# Neural-network predictions for known or invented materials (not first-principles results)

Q: What does an ML model of a dielectric-dependent hybrid+SOC give for the interface of β-Al₁.₂₅In₀.₅Ga₀.₂₅O₃ with β-Ga₁.₇₅In₀.₂₅O₃, pseudomorphic on β-Al₀.₇₅In₀.₅Ga₀.₇₅O₃(−201) (remark: this method failed a lab check)?
A: The conduction band offset of β-In₀.₂₅Ga₁.₇₅O₃ with respect to β-Al₁.₂₅In₀.₅Ga₀.₂₅O₃ is -0.7 eV.

Q: What does ML-r2SCAN+rVV10 give for Si-Ba-Zr-O glass (cation ratio Si:Ba:Zr = 42:30:28) (remark: a learned potential made the glass)?
A: The material density is 4.2 g/cm³.